Calculated results with some random noise added

Crystal	Space group	System	Functional	Remark	Result
cubic diamond (carbon)	-	P–Mg defect pair (P(C)–Mg(C))	approximate HSE	-	complex binding energy (neutral pair from neutral constituents, > 0 is attractive) 4 eV
zinc-blende GaAs	F-43m	B on Ga's site next to Be on Ga's site	approximate HSE	-	complex binding energy (neutral pair from neutral constituents, > 0 is attractive) 0.25 eV
monoclinic hafnium dioxide	P2_1/c	N–F defect pair (N(i)–F(O))	approximate HSE	F_O–N_i(-2) can rearrange into a lower defect; F_O–N_i can rearrange into a lower defect; N_i(-3) can rearrange into a lower defect; the host may rearrange around N_i(-3); N_i can rearrange into a lower defect	complex binding energy (F(O) (q = +1) + N(i) (q = -3) → (F(O)-N(i)) (q = -2), > 0 is attractive) 1.73 eV
gallium(III) antimonide-I	-	Si–Be defect pair (Si(Sb)–Be(Ga))	approximate HSE	-	complex binding energy (Be(Ga) (q = -1) + Si(Sb) (q = -1) → (Be(Ga)-Si(Sb)) (q = -2), > 0 is attractive) -0.91 eV
monoclinic gallia	-	Zr–Al defect pair (Zr(Ga)–Al(Ga))	approximate HSE	-	complex binding energy (Al(Ga) (q = 0) + Zr(Ga) (q = +1) → (Al(Ga)-Zr(Ga)) (q = +1), > 0 is attractive) 0.42 eV
rutile stannic oxide	P4_2/mnm	vacancy–Sb defect pair (V(O)–Sb(Sn))	approximate HSE	-	complex binding energy (E_F = E_v + E_g/2, > 0 is attractive) -1.1 eV
2H-MoS2	P63/mmc	C on S's site next to Re on Mo's site	approximate HSE	the donor level of Re_Mo is probably too deep	complex binding energy (C(S) (q = 0) + Re(Mo) (q = +1) → (C(S)-Re(Mo)) (q = +1), > 0 is attractive) 0.67 eV
alpha-aluminium oxide	R-3c	Y–C defect pair (Y(Al)–C(O))	approximate HSE	-	complex binding energy (C(O) (q = -1) + Y(Al) (q = 0) → (C(O)-Y(Al)) (q = -1), > 0 is attractive) 0.06 eV
wurtzite GaN	P63mc	Ge on Ga's site next to P on N's site	approximate HSE	-	complex binding energy (n-type limit, E_F = E_c, > 0 is attractive) 0.43 eV
alpha-SnO	P4/nmm	F on O's site next to Ga on Sn's site	approximate HSE	-	complex binding energy (F(O) (q = +1) + Ga(Sn) (q = -1) → (F(O)-Ga(Sn)) (q = 0), > 0 is attractive) 0.52 eV
HfZrO4 (hafnium zirconate)	Pc	Y–Y defect pair (Y(Hf)–Y(Hf)), an ordered alloy	approximate HSE	-	complex binding energy (neutral pair from neutral constituents, > 0 is attractive) 0.34 eV
4H-carborundum	P6_3mc	P–Ge defect pair (P(Si)–Ge(Si))	approximate HSE	-	complex binding energy (p-type limit, E_F = E_v, > 0 is attractive) -0.07 eV
c-elemental silicon	-	Sb–C defect pair (Sb(Si)–C(Si))	approximate HSE	-	complex binding energy (neutral pair from neutral constituents, > 0 is attractive) 0.01 eV
wurtzite AlN	P63mc	Ga on Al's site next to a vacancy of N	approximate HSE	-	complex binding energy (Ga(Al) (q = 0) + V(N) (q = 0) → (Ga(Al)-V(N)) (q = 0), > 0 is attractive) 0.23 eV
zircon (ZrSiO4)	-	vacancy–P defect pair (V(O)–P(Si))	approximate HSE	-	complex binding energy (P(Si) (q = +1) + V(O) (q = -1) → (P(Si)-V(O)) (q = 0), > 0 is attractive) 1.47 eV
zinc-blende GeSi	F-43m	C–C defect pair (C(Si)–C(Si)), an ordered alloy	approximate HSE	C_Si–C_Si can rearrange into a lower defect; C_Si(0) can rearrange into a lower defect	complex binding energy (C(Si) (q = 0) + C(Si) (q = 0) → (C(Si)-C(Si)) (q = 0), > 0 is attractive) -0.14 eV
wurtzite ZnO	P63mc	F on O's site next to N on O's site	approximate HSE	-	complex binding energy (F(O) (q = +1) + N(O) (q = -1) → (F(O)-N(O)) (q = 0), > 0 is attractive) 0.66 eV
2H-WS2	P63/mmc	N on S's site next to interstitial H	approximate HSE	-	complex binding energy (neutral pair from neutral constituents, > 0 is attractive) 3.54 eV
h-BN	P63/mmc	Mg on B's site next to a vacancy of B	approximate HSE	Mg_B–v_B(-1) has rearranged away from the named sites; Mg_B–v_B can rearrange into a lower defect; v_B can rearrange into a lower defect	complex binding energy (Mg(B) (q = 0) + V(B) (q = -1) → (Mg(B)-V(B)) (q = -1), > 0 is attractive) 3.3 eV
β-trisilicon tetranitride	-	Si–O defect pair (Si(N)–O(N))	approximate HSE	some electrons of O_N–Si_N(-4) may be the host's own; O_N–Si_N(-4) may not be converged; the host may rearrange around O_N(-3); some electrons of O_N(-3) may be the host's own	complex binding energy (O(N) (q = -3) + Si(N) (q = -1) → (O(N)-Si(N)) (q = -4), > 0 is attractive) 0.01 eV
monoclinic zirconium oxide	P2_1/c	N–Ge defect pair (N(O)–Ge(Zr))	approximate HSE	-	complex binding energy (Ge(Zr) (q = 0) + N(O) (q = -1) → (Ge(Zr)-N(O)) (q = -1), > 0 is attractive) 0.7 eV
2H-tungsten(IV) selenide	-	Ta–Cl defect pair (Ta(W)–Cl(Se))	approximate HSE	-	complex binding energy (neutral pair from neutral constituents, > 0 is attractive) 2.34 eV
bixbyite In2O3	Ia-3	Mo on In's site next to interstitial F	approximate HSE	Mo_In–F_i(+2) is lower with its parts further apart; F_i can rearrange into a lower defect	complex binding energy (Mo(In) (q = +3) + F(i) (q = -1) → (Mo(In)-F(i)) (q = +2), > 0 is attractive) 1.39 eV
zircon-type hafnium orthosilicate	-	Ti–F defect pair (Ti(Hf)–F(O))	approximate HSE	-	complex binding energy (p-type limit, E_F = E_v, > 0 is attractive) 0.4 eV